A fitted model's guesses for known or invented materials

crystal & symmetry & method & shear modulus [GPa] \\
\hline
Sn₃Pd₇Mn₂ & I4/mmm, tetragonal & ML-DFT (r2SCAN) & 35.0 \\